crystal, method, remark, n-type Schottky barrier height [eV]
ScPtSb(110) covered by VN(100), ML-r²SCAN+rVV10 with HSE06 band edges, this method failed a lab check, 0.9
NiCl2(0001) covered by Rh(100), ML-r²SCAN+rVV10 with HSE06 band edges, this method failed a lab check, 1.3
GdScO3(001) covered by NiAl(110), ML-r²SCAN+rVV10 with HSE06 band edges, this method failed a lab check; 4f levels left out, 2.8
NiO(100) covered by CoSi(100), ML-r²SCAN+rVV10 with HSE06 band edges, this method failed a lab check, 2.4